Estimated by a model fitted to DFT

| compound | space group | system | theory | remark | ε(+1/-1) above the valence band maximum [eV] |
|---|---|---|---|---|---|
| monoclinic HfO2 | P21/c | one Sr atom in place of a host Hf atom adjacent to an interstitial Na atom | ML-HSE06 | shallow levels aren't counted | 1.05 |